Estimates, from a fitted model

ML-estimated thermal conductivity [W/(m K)]
Er2Ba3As4S16: 0.96
K2.3Cs0.7CeCl6: 0.81
In4Rb2BaTe8: 0.466
YAsS2O: 2.11
Sr5Ga2Sb6 (Pbam): 1.13
Zr3Pd4Sb4: 3.50
Fe0.95Ru0.05Ge: 2.55
HoCdPd: 19.5
Ba5Li2Mo2O12: 1.39
Fe2Ge2O7 (C2/m, #12): 7.6
Ta0.96Re0.04: 35.5
RbY(WS4)2: 1.49
AgS2: 9.1
SbInSe3: 0.69
In2BaSiSe6: 0.54
CrSe2O6: 3.42
Cu3NbS3.92Se0.08 (P-43m, #215): 3.83
SnNa2S3: 1.54
CrSnTe3 (R-3): 1.22
GaAlMgS4: 2.06
Na0.05K0.95LuW2O8: 2.94
Rh2EuSe4: 1.37
Ba1.96Ca0.04CuWO6: 2.49
LiSe: 1.60